Learned estimates of DFT results for materials that may not exist (not simulated directly):

With ML-r2SCAN+rVV10, we obtain for a-Ge22Sb38Se40 (remark: a learned potential made the glass) a Young's modulus of elasticity of 26.7 GPa. With ML-r2SCAN+rVV10, we obtain for amorphous 52.7Al2O3·39.7MgO·7.6HfO2 (remark: a learned potential made the glass) a Young's modulus of elasticity of 145 GPa. With ML-r2SCAN+rVV10, we obtain for a-Ta55Ge39As6 (remark: a learned potential made the glass) a Young's modulus of elasticity of 141 GPa. Calculations on amorphous As20Sb14Te66 with ML-r2SCAN+rVV10 (remark: a learned potential made the glass) yield a Young's modulus of elasticity of 20.1 GPa. Calculations on a-Ge8Te14Se78 with ML-r2SCAN+rVV10 (remark: a learned potential made the glass) yield a Young's modulus of elasticity of 13.5 GPa. With ML-r2SCAN+rVV10, we obtain for amorphous 33.3K2O·51.9SiO2·14.8P2O5 (remark: a learned potential made the glass) a Young's modulus of elasticity of 30.6 GPa. With ML-r2SCAN+rVV10, we obtain for amorphous Si46Te44Au10 oxide (remark: a learned potential made the glass) a Young's modulus of elasticity of 52.7 GPa. With ML-r2SCAN+rVV10, we obtain for amorphous Ge32Sb6Se33Te29 (remark: a learned potential made the glass) a Young's modulus of elasticity of 20.9 GPa. With ML-r2SCAN+rVV10, we obtain for a-Ga41Sb25Te34 (remark: a learned potential made the glass) a Young's modulus of elasticity of 40.7 GPa. Calculations on amorphous 62.6SiO2·22.7Bi2O3·14.7TeO2 with ML-r2SCAN+rVV10 (remark: a learned potential made the glass) yield a Young's modulus of elasticity of 54 GPa. With ML-r2SCAN+rVV10, we obtain for amorphous Ta63Hf22Ge15 oxide (remark: a learned potential made the glass) a Young's modulus of elasticity of 95 GPa. With ML-r2SCAN+rVV10, we obtain for amorphous Zr50Ti18Al18Ta14 oxide (remark: a learned potential made the glass) a Young's modulus of elasticity of 131 GPa. Calculations on amorphous Fe54La29Sr17 oxide with ML-r2SCAN+rVV10 (remark: a learned potential made the glass) yield a Young's modulus of elasticity of 76 GPa. With ML-r2SCAN+rVV10, we obtain for amorphous Si85B8Al7 oxynitride with 60% N (remark: a learned potential made the glass) a Young's modulus of elasticity of 179 GPa. With ML-DFT-r2SCAN, we obtain for Ni62Fe26P12 metallic glass (remark: a learned potential made the glass; the modulus is about 15% above a fully relaxed glass's) a Young's modulus of elasticity of 127 GPa. Calculations on Cr74Nb26 metallic glass with ML-DFT-r2SCAN (remark: a learned potential made the glass; the modulus is about 15% above a fully relaxed glass's) yield a Young's modulus of elasticity of 115 GPa.